At the ML-r²SCAN+rVV10 level, amorphous Si66Y34 oxide (remark: a learned potential made the glass) shows a formation energy of -3.3 eV/atom. According to ML-DFT (r2SCAN), hexagonal AlInO₅Zn₂ [P6₃/mmc, #194] has an electronic permittivity by r2SCAN of 3.7. According to ML-r²SCAN+rVV10, non-crystalline Na₅S₉₅ (at.%) (remark: a learned potential made the glass) has a formation energy of 0.0 eV/atom. At the ML-r²SCAN+rVV10 level, a (102)-oriented orthorhombic AsPSnZn surface [I2₁2₁2₁, #24] shows a surface energy of 0.9 J/m². According to ML-HSE06 with spin–orbit coupling, the InₓAl₁₋ₓAs (x = 0.25)/InₓAl₁₋ₓAs (x = 0.875) interface, (001) orientation, at the in-plane lattice constant of GaSb (remark: this method failed a lab check) has a hole barrier from the first layer into the second of -0.1 eV. At the ML-r²SCAN+rVV10 with HSE06 band edges level, the LiRhO₂(10-14)/PbClF(001) heterointerface shows a valence offset (film less substrate) of 2.1 eV. At the ML-r²SCAN+rVV10 level, a (10-1)-oriented monoclinic As₂BaSn₂ surface [P2/m, #10] (from the bulk band edges) shows an ionization energy of 3.5 eV. At the ML-hybrid DFT (HSE06) level, cubic S₄SnSr₃ [Pm-3m, #221] shows a predicted band gap of 1.0 eV. At the ML-r²SCANh level, cubic CaO₄Sc₂ [Fd-3m, #227] shows an electronic permittivity of 3.6. At the ML-DFT (r2SCAN) level, KSr2IO6 [P21/c] shows a hole mass of 11 m_e. At the ML model of a dielectric-dependent hybrid with spin–orbit coupling level, the SrₓPb₁₋ₓHfO₃ (x = 0.5)/CaZrₓTi₁₋ₓO₃ (x = 0.75) interface, (001) orientation, at the in-plane lattice constant of PbHf₀.₇₅Ti₀.₂₅O₃ (remark: this method failed a lab check) shows a hole barrier from the first layer into the second of 1.1 eV. According to ML-DFT (r2SCAN), Ag5BiO [P21] has a formation energy of -0.1 eV per atom. According to ML-DFT (r2SCAN), a (001)-oriented monoclinic Hf₂RbS₄ surface [P2₁/m, #11] has a work function of 1.3 eV. At the ML-DFT (r2SCAN) level, the neutral V_Ti defect in orthorhombic Cr₃Ge₄Ti₂ [Pnma, #62] (titanium chemical potential at its upper limit) shows a formation energy of 2.1 eV. According to ML-r²SCAN+rVV10 with HSE06 band edges, Mo(111) on top of PbBr₂(001) (remark: this method failed a lab check) has an electron barrier of 0.6 eV. At the ML-DFT (r2SCAN) level, a (301)-oriented tetragonal Fe₄Zr₅ surface [I4/mmm, #139] shows an adsorption energy of CO by r2SCAN of -3.1 eV.